# Properties predicted by machine learning for materials that may not exist

ML-r2SCAN+D3 run on non-crystalline GaSiTeSe (atomic ratio Ga:Si:Te:Se = 24:13:19:44) (remark: a learned potential made the glass) finished: formation energy = -0.39 eV per atom
ML-HSE06 on a learned potential's paths run on W2ScCuO8 [P-1], copper vacancy diffusion, ion charge: 3, path: the easiest finished: migration barrier = 1.15 eV
ML-r2SCAN+rVV10 with HSE06 band edges run on Re(0001) on a Li2O(110) (antifluorite type) substrate finished: n-SBH = 3.39 eV
ML-r2SCAN with HSE06's shift run on non-crystalline Zr–Si–O–N (26.6 at.% Zr, 8.4 at.% Si, 54.5 at.% O and 10.4 at.% N) (remark: a learned potential made the glass; this method failed a lab check) finished: estimated Tauc gap energy E_T = 4.04 eV
an ML model of the study of a defect (r2SCAN, against HSE06's band edges, with one trapped carrier's self-interaction removed) run on ZnCaOS [P6_3mc], Sn_Ca defect (remark: further charges may be stable) finished: energy of formation of the defect with the Fermi energy at the gap centre, in the growth limit that favours it = 1.18 eV
ML-r2SCAN+rVV10 run on non-crystalline Hf–Y–La–Al–O (17.9 at.% Hf, 10.6 at.% Y, 6.2 at.% La, 1.8 at.% Al and 63.6 at.% O) (remark: a learned potential made the glass) finished: formation energy = -3.77 eV per atom
ML-r2SCAN+rVV10 run on SiS3Br (0 1 0) [C2/c] finished: ionization energy = 6.31 eV
ML-HSE06 with spin-orbit coupling where it matters, averaged at 300 K, over all directions run on Al26InP27 [F-43m] finished: direction-averaged hole mass from HSE06 = 0.71 m_e